Estimates for ideal, clean interfaces

crystal	method	remark	work of separation [J m-2]
cubic C(110) deposited on NdOBr(001)	surrogate r²SCAN+rVV10	-	0.23
SrHfO3(010) deposited on tetragonal HfO2(001)	surrogate r²SCAN+rVV10	-	1.93
Mo2B(001) deposited on BiI3(0001)	surrogate r²SCAN+rVV10	this method failed a lab check: work of separation	1.43
HfGe2(010) deposited on ZrRh3(100)	surrogate r²SCAN+rVV10	-	4.32
R-3m RbYS2(0001) on Pa-3 MgTe2(110)	surrogate r²SCAN+rVV10	-	0.28
Fm-3m Ag(110) on Cmcm TaB(010)	surrogate r²SCAN+rVV10	-	3
Fd-3m LuRh2(111) on Pm-3m VRh3(100)	surrogate r²SCAN+rVV10	-	4.9
Pd4Se(110) deposited on ScAs(100)	surrogate r²SCAN+rVV10	-	2.37
HfB12(100) deposited on ZrSi2(001)	surrogate r²SCAN+rVV10	-	2.85
hexagonal BN(0001) deposited on BaS(100)	surrogate r²SCAN+rVV10	-	0.37
CaH2(100) deposited on CoF2(100)	surrogate r²SCAN+rVV10	-	1.63
Gd2Ti2O7(110) deposited on Cs2TeCl6(110)	surrogate r²SCAN+rVV10	-	0.48
V3Si(111) deposited on InVO4(010)	surrogate r²SCAN+rVV10	this method failed a lab check: work of separation	2.68
R-3 BiI3(0001) on Fm-3m CaF2(111)	surrogate r²SCAN+rVV10	-	0.2
CoGe(001) deposited on CoSi(110)	surrogate r²SCAN+rVV10	-	3.36
ZrNi3(10-11) deposited on RhSi(110)	surrogate r²SCAN+rVV10	-	4.19
SiO2(001) [P41212] deposited on Sb2Te2Se(0001)	surrogate r²SCAN+rVV10	-	0.63
Cu3Al(021) deposited on NaBr(100)	surrogate r²SCAN+rVV10	this method failed a lab check: work of separation	0.52
hexagonal Co(10-10) deposited on ScPO4(110)	surrogate r²SCAN+rVV10	this method failed a lab check: work of separation	0.69
Pt5Se4(001) deposited on TmIn3(100)	surrogate r²SCAN+rVV10	-	2.05
RhTe(10-11) deposited on MoSi2(110)	surrogate r²SCAN+rVV10	-	3.01
PtCoO2(0001) deposited on InP(111)B	surrogate r²SCAN+rVV10	this method failed a lab check: work of separation	4.05
Ag(111) deposited on Co2MnGa(110)	surrogate r²SCAN+rVV10	-	2.6
SiC(110) [F-43m] deposited on Cu2CdGeTe4(110)	surrogate r²SCAN+rVV10	-	1.2
Nb3S4(10-10) deposited on Nb2Se(100)	surrogate r²SCAN+rVV10	-	2.21
Cu2CdSnTe4(001) deposited on tetragonal GeO2(100)	surrogate r²SCAN+rVV10	-	0.38
RbAgO(101) deposited on monoclinic HfZrO4(102) [ferroelectric hafnia (210)]	surrogate r²SCAN+rVV10	-	1.1
Mo(100) deposited on CuAu(101)	surrogate r²SCAN+rVV10	-	3.42
Cu2ZnSiS4(010) deposited on Cu2HgSiS4(010)	surrogate r²SCAN+rVV10	-	0.71
tetragonal MoO2(001) deposited on YB4(001)	surrogate r²SCAN+rVV10	-	3.55
Te3SeO8(001) deposited on CaMg2Sb2(0001)	surrogate r²SCAN+rVV10	-	0.56
P-4m2 Ga2AsP(001) [zincblende (100)] on Pa-3 RuS2(100)	surrogate r²SCAN+rVV10	-	1.51